1. CoSi2(110)/monolayer MoSSe (Se side down): ML-r2SCAN+rVV10 with HSE06 band edges (remark: this method failed a lab check) n-type barrier height 0.8 eV
2. Mg2BrCl3 (space group No. 166), Br-on-Cl antisite (BrCl), in the growth that favours it most: ML-r2SCAN+rVV10 with HSE06 band edges (remark: further charges may be stable) formation energy for EF in the middle of the band gap 0.2 eV
3. Pt(001)/Nb2C(01−11) interface: ML-r2SCAN+rVV10 (remark: this method failed a lab check) interfacial work of separation 4.9 J m⁻²
4. Na3YMn2Zr2N6 (space group No. 7), (1 1 -3) slab: ML-DFT-r2SCAN surface energy per unit area 1.0 J m⁻²
5. InxGa1−xAs (x = 0.5625)–In0.5Al0.5As0.5Sb0.5 heterointerface, coherently strained to (001)-oriented GaAs: ML-HSE06 + SOC (remark: this method failed a lab check) valence band step from In0.5Al0.5As0.5Sb0.5 to In0.5625Ga0.4375As -0.4 eV
6. CaMg3Ge4Te8 (space group P1), (001) surface: ML-r2SCAN+rVV10 surface energy per unit area 0.4 J m⁻²
7. CrHS3 in bilayer form: ML-r2SCAN+rVV10 (remark: this method failed a lab check) work of adhesion 0.31 J m⁻²
8. β-(AlxGa1−x)2O3 (x = 0.375)–β-(AlxIn1−x)2O3 (x = 0.75) heterointerface, coherently strained to (001)-oriented β-Ga2O3: an ML model of a dielectric-dependent hybrid + SOC (remark: this method failed a lab check) conduction band step from β-Al0.75Ga1.25O3 to β-Al1.5In0.5O3 0.2 eV
9. a-SiO2/a-HfO2 heterostructure with a ternary oxide interlayer of 75 cation% Lu and 25 cation% Ga: ML-DFT-r2SCAN (remark: a learned potential made the glass; this method failed a lab check; the HfO2 is largely crystalline) threshold voltage shift -0.17 V
10. Y2Pt3Mg4Si (space group No. 115): ML-DFT-r2SCAN estimated band gap 0.0 eV
11. Sr6YCr(BO3)6 (space group No. 14): ML-r2SCAN+U hole effective mass 24 m_e
12. Li2PbTeO6 (space group No. 146): ML-r2SCAN+rVV10 estimated band gap 1.8 eV
13. K2Li2US4 (space group C2/m), (010) surface: ML-DFT-r2SCAN surface energy per unit area 0.5 J m⁻²
14. amorphous Co27Zr18Ni42P13: ML-DFT-r2SCAN (remark: a learned potential made the glass) energy of formation -0.4 eV/atom
15. Sc5Mg4Ga (space group No. 62): ML-DFT-r2SCAN unscreened plasma frequency 2.3 eV
16. Sn3Cd2As4 (space group C2/m): ML-r2SCAN+rVV10 E_f -0.1 eV/atom
17. CsK2AuO2 (space group Pnma): ML-DFT-r2SCAN electron effective mass m* 1.2 m_e
18. AgSc(TiO3)2 (space group No. 62): ML-DFT-r2SCAN hole effective mass 6 m_e
19. Ta4AlC3(0001) [P63/mmc]/SrZnO2(001) [Pnma]: ML-r2SCAN+rVV10 with HSE06 band edges (remark: this method failed a lab check) n-type barrier height 0.5 eV
20. Pt3Ir/SiO2: ML-DFT-r2SCAN (remark: a learned potential made the glass) unrelaxed work of separation 0.4 J m⁻²
21. Na5Li5V2Si4O16 (space group No. 6): ML-r2SCAN+U hole effective mass 20 m_e
22. ZrMn14Nb (space group No. 65): ML-DFT-r2SCAN unscreened plasma frequency 2.3 eV
23. La5Ga2Al (space group No. 140), (3 2 1) slab: ML-DFT-r2SCAN surface energy per unit area 0.9 J m⁻²
24. amorphous Hf69Zr17Cu14 oxide: ML-r2SCAN+rVV10 (remark: a learned potential made the glass) density ρ 8.5 g/cm3